SiZrO4 (P2_1), neutral V_Zr defect, Zr-rich / ML-r2SCAN / formation enthalpy: 16.5 eV
LaRh2(100)/CuInS2(101) interface, lattice match 2 / ML-r2SCAN+rVV10 (remark: this method failed a lab check) / work of separation: 2.4 J/m²
(01-12) Ti3Ru4Ga surface (R-3m) / an ML model of the study of adsorption in HSE06 (starting from r2SCAN's structures) / energy of hydrogen adsorption with the Heyd–Scuseria–Ernzerhof (HSE06) functional: -1.0 eV
amorphous Sr54In33Sn13 oxide / ML-r2SCAN+rVV10 (remark: a learned potential made the glass) / elastic modulus (E): 70 GPa
KNaSrTaO4F (P21/c), at 300 K / ML-r2SCAN / isotopically pure lattice thermal conductivity: 1.6 W/m-K
Zr4Co4Si7 (I4/mmm), cobalt–silicon anti-site defect pair, charge: 0 / ML-r2SCAN / antisite pair formation energy (nearby sites): 1.8 eV
Ta4Ti4AlB3O24 (I4/m), (210) surface / ML-r2SCAN / specific surface energy: 1.0 J/m²
Ge2Sb2Te5(0001) deposited on AgInS2(110) / ML-r2SCAN+rVV10 with HSE06 band edges / valence-band offset (film minus the substrate): 1.0 eV